ML-r2SCAN with HSE06 band edges predicts that PdSn on GaN(10-10) (remark: this method failed a lab check) has an n-type SBH of 1.3 eV.

ML-DFT-r2SCAN predicts that a-Si0.57Ta0.43O2.215 (remark: a learned potential made the glass) has a predicted energy gap including band tails of 4.0 eV.

ML-r2SCAN+rVV10 predicts that the (100) surface plane of orthorhombic GdLiO6Ti2 [Pmc21] has a VBM depth below vacuum of 6.5 eV.

ML-DFT-r2SCAN gives rhombohedral FOY [R-3m] a r2SCAN-calculated ε_inf of 3.2.

ML-DFT-r2SCAN predicts that the (10-1) surface of Ca8SiGeS4 [C2] has a surface energy σ of 0.6 J m⁻².

ML-DFT-r2SCAN gives a-Fe0.53Cr0.05Si0.09P0.33 (remark: a learned potential made the glass) a ρ of 6.2 g/cm³.

ML-r2SCAN with HSE06's shift gives a-Hf0.49Al0.35Nb0.13Si0.03O1.89 (remark: a learned potential made the glass; this method failed a lab check) a predicted Tauc band gap of 4.5 eV.

ML-r2SCAN+rVV10 with HSE06 band edges predicts that hexagonal YbSi2(10-11)/orthorhombic BaTiO3(010) (remark: this method failed a lab check) has an n-type SBH of 0.2 eV.

ML-r2SCAN+rVV10 with HSE06 band edges gives Cr on Sn's site in CdSnP2 [I-42d] (remark: further charges may be stable) an ε(0/-) − E_v of 0.9 eV.

an ML model of the study of a defect (r2SCAN+rVV10, against HSE06's band edges, with one trapped carrier's self-interaction removed) predicts that Sb on the S site in orthorhombic ordered MgTe0.75S0.25 [Pmm2] (remark: further charges may be stable) has a defect formation enthalpy at mid-gap E_F under the growth conditions most favourable to the defect of 0.9 eV.

ML-r2SCAN+rVV10 with HSE06 band edges predicts that a vacant S site in monoclinic AgAlSSe [Cc] (at the allowed chemical potentials that minimize its formation energy) (remark: further charges may be stable) has a formation energy for E_F in the middle of the band gap of 2.0 eV.

an ML model of a dielectric-dependent hybrid + spin-orbit coupling predicts that Pb0.5Ca0.5SnO3/Na0.5K0.5SbO3, pseudomorphic on SrTiO3(001) (remark: this method failed a lab check) has a conduction band offset (K0.5Na0.5SbO3 relative to Ca0.5Pb0.5SnO3) of -2.5 eV.

an ML model of a learned potential gives a-AlYTiOxNy (Al:Y:Ti = 46:47:7, O:N = 85:15) a ρ of 4.2 g/cm³.

ML-DFT-r2SCAN gives the (131) surface of TaTi2C2 [C2/c] a surface energy σ of 2.2 J m⁻².

ML-DFT-r2SCAN predicts that Li5Zr7Ta2O21 [P-1] has an enthalpy of formation of -3.3 eV atom⁻¹.

an ML model of a dielectric-dependent hybrid + spin-orbit coupling predicts that β-Al1.25In0.25Ga0.5O3/β-Al1.25Ga0.75O3 on β-Lu2O3(001) (remark: this method failed a lab check) has a valence band offset (β-Al1.25In0.25Ga0.5O3 relative to β-Al1.25Ga0.75O3) of 0.0 eV.